| compound | symmetry | system | theory | remark | result |
|---|---|---|---|---|---|
| Fe3TaN | Pm-3m | neutral N vacancy, N-rich | ML-DFT (r2SCAN) | - | formation energy 1.33 eV |
| PbRhO4I | Pmn21 | - | ML-DFT (r2SCAN) | - | electron effective mass 1.00 electron masses |
| Mn2Zn7Fe4Co | P4/mmm | - | ML-DFT (r2SCAN) | - | bulk modulus 124 GPa |
| Be3NCl | Pmn21 | - | ML-vdW-DF-cx | - | formation energy -0.84 eV per atom |
| Sr4Nb2O9 | P21/c | (10-1) surface, from the bulk band edges | ML-DFT (r2SCAN) | - | ionization energy 5.75 eV |
| Cs2CeI6 | P-31m | - | ML-r2SCAN+rVV10 | - | formation energy -1.54 eV per atom |
| MnRuRhSn | F-43m | - | ML-DFT (r2SCAN) | - | formation energy -0.39 eV per atom |
| Ir(111) on MoC(10−10) (tungsten carbide structure) | - | - | ML-r2SCAN+rVV10 | this method failed a lab check | work of separation 5.09 J/m² |